orthorhombic As2 Pd12 Zn1 Zr1 (space group Pmmm)
functional: ML-DFT-r2SCAN
compression modulus: 172 GPa

orthorhombic Ba4 O1 Sb2 (space group Cmce)
functional: ML-r²SCAN+rVV10
hole effective mass: 0.50 mₑ

orthorhombic Hf1 S5 Sr2 Zn1 (space group Cmc21)
functional: ML-r²SCANh
static εr: 21.1

amorphous Hf91Ge9 oxide
functional: ML-DFT-r2SCAN
remark: a learned potential made the glass
static dielectric constant: 18.0

CaO (110)–Pd (001) interface
functional: ML-r²SCAN+rVV10 with HSE06 band edges
n-SBH: 2.76 eV

orthorhombic Fe3C (010) on top of orthorhombic BaB2Se6 (001)
functional: ML-r²SCAN+rVV10
remark: this method failed a lab check
work per unit area to separate the interface into two free surfaces: 1.80 J/m2

rhombohedral barium digermanide (BaGe2) (space group R3)
functional: ML-DFT-PBEsol
elastic shear modulus: 23.9 GPa

amorphous Si0.48In0.45Zn0.07O1.705
functional: ML-r²SCAN+rVV10
remark: a learned potential made the glass
tensile modulus: 84 GPa

MgZrCoGa (space group F-43m), Ga vacancy
functional: ML-r²SCAN with HSE06 band edges
remark: further charges may be stable
(0/1-) defect level above the top of the valence band: 0.46 eV

tetragonal Br5 Ge2 In1 (space group I4/mcm), In–Ge exchange defect, charge: 0
functional: ML-r²SCAN+rVV10
energy cost of swapping two nearby atoms: 0.22 eV

cubic Ag1 Br6 Fr2 La1 (space group Fm-3m)
functional: ML-DFT-HSE06
predicted E_gap: 4.70 eV

monoclinic In1 Pd1 Te4(111) (space group C2/m)
functional: ML-DFT-r2SCAN
surface energy per unit area: 0.27 J/m2

rhombohedral Ga1 O5 Sb1 Sr1 (space group R3)
functional: ML-DFT-r2SCAN
hole effective mass: 4.9 mₑ

monoclinic La1 Mg3 O12 Ru2 Ta2 (space group P21/c)
functional: ML-DFT-r2SCAN
predicted E_gap: 0.00 eV

AlGaN2 (000-1) covered by ReSi
functional: ML-DFT-r2SCAN
interface energy: 1.25 J/m2

orthorhombic Co2 Ga1 Y1 (space group Pmma)
functional: ML-DFT-r2SCAN
unscreened plasma frequency: 3.05 eV

Mg11Zr3As2O19 (space group P21), neutral Mg vacancy, Mg-rich
functional: ML-r²SCAN+U
E_form: 2.93 eV

amorphous Si0.35Al0.33Y0.32O1.675
functional: ML-DFT-HSE06
remark: a learned potential made the glass
predicted band gap (tail states included): 5.61 eV

AlGaN2 (000-1) covered by YS
functional: ML-DFT-r2SCAN
interface energy: 0.65 J/m2

orthorhombic Fe2 Ni3 Zn1(132) (space group Cmmm)
functional: ML-RPBE
RPBE-calculated hydrogen adsorption energy ΔE_H*: -0.53 eV

amorphous Ta0.79Zn0.21O2.19
functional: ML-r²SCAN+rVV10
remark: a learned potential made the glass
tensile modulus: 93 GPa

amorphous C48Si29N15O8 at 2.955 g/cm³
functional: ML-r²SCAN+rVV10
remark: a learned potential made the glass
formation energy: -0.27 eV per atom

monoclinic C14H12S6(101) (space group C2/c)
functional: ML-r²SCAN+rVV10
surface energy per unit area: 0.13 J/m2

Zn2SnO4 (space group Imma), F on O's site
functional: ML-DFT-HSE06
remark: further charges may be stable
(1+/0) defect level above the top of the valence band: 2.82 eV